ML estimates for possibly hypothetical materials (not calculations).

[ML-DD-RSH-CAM] ZnMoO4 [P2/c], interstitial H (remark: further charges may be stable): transition level ε(+/0) measured from the VBM = 3.59 eV
[ML-DD-RSH-CAM] Ca3Al2P4 [#15], Si dopant on an Al site (remark: further charges may be stable): transition level ε(+/0) measured from the VBM = 1.90 eV
[ML-r²SCAN+rVV10 with HSE06 band edges] Mg6Zn5Te10S [#9], Cr dopant on a Zn site (remark: further charges may be stable): transition level ε(+/0) measured from the VBM = 0.44 eV
[ML-r²SCAN+rVV10 with HSE06 band edges] PdSiO4 [#12], vacancy on the Si sublattice (remark: further charges may be stable): transition level ε(+/0) measured from the VBM = 0.87 eV
[ML-HSE06] AgAsSeO6 [P-3m1], Te on As's site (remark: further charges may be stable): transition level ε(+/0) measured from the VBM = 1.61 eV
[ML-HSE06] ordered InTe0.75S0.25 [#186], Cl dopant on a S site (remark: further charges may be stable): transition level ε(+/0) measured from the VBM = 0.84 eV
[ML-r²SCAN with HSE06 band edges] Si3N4 [#227], Si-on-N antisite (remark: further charges may be stable): transition level ε(+/0) measured from the VBM = 3.18 eV
[ML-r²SCAN with HSE06 band edges] Cu2MnZrS4 [#198], F dopant on a S site (remark: further charges may be stable): transition level ε(+/0) measured from the VBM = 1.84 eV
[ML-r²SCAN+rVV10 with HSE06 band edges] MoSeS [#160], Fe dopant on a Mo site (remark: further charges may be stable): transition level ε(+/0) measured from the VBM = 0.19 eV
[ML-r²SCAN with HSE06 band edges] TlCu2VS4 [#217], Cu-on-vanadium antisite (remark: further charges may be stable): transition level ε(+/0) measured from the VBM = 0.38 eV
[ML-r²SCAN with HSE06 band edges] CaCu4O3 [Ima2], O vacancy (remark: further charges may be stable): transition level ε(+/0) measured from the VBM = 0.42 eV
[ML-DD-RSH-CAM] alpha-BaCu2Se2, Ni dopant on a Cu site (remark: further charges may be stable): transition level ε(+/0) measured from the VBM = 0.98 eV